At the ML-DFT-r2SCAN level, Ta5S8 (space group C2/m, #12) shows a largest gap in the phonon spectrum of 36 cm^-1.
According to ML-r2SCAN with spin–orbit coupling, KHTeO3 (space group P-1) has a r2SCAN band gap with spin-orbit coupling of 3.93 eV.
According to ML-r2SCAN shifted to the HSE06 gap with spin–orbit coupling, Na3TbMgS2Cl4 (space group C2/m) has a double refraction for 589 nm light of 0.083.
At the ML-DFT-r2SCAN level, LiBi2RuO6 (space group P2_1/c, #14) shows a hydrostatic pressure coefficient of the energy gap of -20 meV/GPa.
At the ML-DFT-r2SCAN level, Ca2Mg2Ti3 (space group C2/m, #12) shows a T_lum (film thickness 10 nm) of 26.7 %.
According to ML-DFT-r2SCAN, W3Mn2Fe (space group P4/mmm, #123) has an absorptive part ε2 of the interband dielectric function averaged from 800 to 2500 nm of 48.9.
At the ML-DFT-r2SCAN level, CuNiO2 (space group I4_1/amd, #141) shows a basal-plane hole effective mass of 1.36 mₑ.
According to ML-DFT-r2SCAN, V6Mo5Si (space group Immm, #71) has a width of the hyperbolic region of 0.000 eV.
At the ML-r2SCAN with spin–orbit coupling level, Ra4P2S (space group I4mm, #107) shows a conduction band spin splitting parameter αc of 0.0868 eV Å.
At the ML-r2SCAN+rVV10 level, Sr2ZnInSe (space group P2_1/m, #11) shows a vF,rms of 5.07 ×10⁵ m/s.
At the ML-r2SCAN+rVV10 level, a face-centered cubic Ru(110)/SrSn(010) stack, coincidence cell 2 shows a shortest interfacial contact distance of 2.68 Å.
According to ML-DFT-r2SCAN, Y3LaPd4 (space group P4/mmm, #123) has a T_lum (film thickness 10 nm) of 41.9 %.